Machine-learning estimates, not calculations

We ran surrogate HSE on the (Li_Si + Fᵢ) complex in alpha-quartz SiO₂ (P3₂21) and found that its E_b (energy released on pairing) for (Li_Si-Fᵢ)′′′ formed from Li_Si′′ + Fᵢ′ is -0.54 eV. When Pd on Si's site next to interstitial Li in diamond cubic Si (Fd-3m) is calculated with ML-HSE, the E_b (energy released on pairing) for neutral pair from neutral constituents is 0.97 eV.